# A fitted model's guesses (not calculations)

With an ML model of a dielectric-dependent hybrid + spin-orbit coupling, we obtain for the CaxPb1−xZrO3 (x = 0.5)/Sr0.5Pb0.5Sn0.75Ti0.25O3 heterojunction, coherently strained to (001)-oriented SrTiO3 (remark: this method failed a lab check) a conduction-band edge of the second layer above that of the first layer of -0.83 eV.